Approximate values from a learned model for known or invented materials (not first-principles results)

| Compound | Space group | Functional | Result |
|---|---|---|---|
| CaY2ZrSe6 | Imma, No. 74 | ML-r²SCAN | density 4.5 g/cm³ |
| Zr3Os3GeP2 | P-62m, No. 189 | ML-r²SCAN | elastic constant (C13) 169 GPa |
| SrCaTeO6 | P312, No. 149 | ML-r2SCAN+U | largest clamped film e31f 0.5 C/m² |
| Y6Pt5Te | I-4m2, No. 119 | ML-r²SCAN | states at Fermi level 0.51 per eV per atom |